Calculated results with some random noise added

We ran approximate hybrid DFT (HSE06) on P on C's site next to interstitial C in C (Fd-3m) (remark: P_C–C_i(+1) is lower with its parts further apart) and found that its (2+/+) defect level above the top of the valence band is -0.01 eV.
When N on O's site in HfZrO4 (Pc) (an ordered alloy) is calculated with approximate hybrid DFT (HSE06), the (2+/+) defect level above the top of the valence band is 1.52 eV.